Output of a DFT surrogate for real and hypothetical materials (not first-principles results).

Calculations on a Ga_Zr center in monoclinic O2Zr (P21/c) with ML-HSE06 (remark: further charges may be stable) yield a transition level above valence band (+1/0) of 0.63 eV.
With ML-r2SCAN, we obtain for BiScCl6 (P-31c) a formation energy of -1.81 eV/atom.